formula; functional; remark; Schottky barrier to the conduction band [eV]
Nb₃Sn/AlN(0001); ML-r2SCAN with HSE06 band edges; this method failed a lab check; 2.41
PdCu/diamond(110); ML-r2SCAN with HSE06 band edges; this method failed a lab check; 4.00
ZrGe2 on AlN(000-1); ML-r2SCAN with HSE06 band edges; this method failed a lab check; 2.67
EuSi₂/Si(111), with interfacial S; ML-r2SCAN with HSE06 band edges; this method failed a lab check; 0.55
Ni₄B₃/β-Ga₂O₃(100); ML-r2SCAN with HSE06 band edges; this method failed a lab check; 0.32
Hf₃Ge₂/4H-SiC(000-1); ML-r2SCAN with HSE06 band edges; this method failed a lab check; 1.19
TaNi₂Ga/AlN(000-1); ML-r2SCAN with HSE06 band edges; this method failed a lab check; 2.66
HfMo₂/Si(111), with interfacial S; ML-r2SCAN with HSE06 band edges; this method failed a lab check; 0.38